Surrogate-model predictions for materials that may not exist (not first-principles results):

[ML-r²SCAN+rVV10 with HSE06 band edges] Cu(111) contact to 1L WSe2 (remark: this method failed a lab check): Schottky barrier Φn = 0.6 eV
[ML-r²SCAN+rVV10 with HSE06 band edges] HfSiS contact to 1L PbI2 (remark: this method failed a lab check): Schottky barrier Φn = 0.5 eV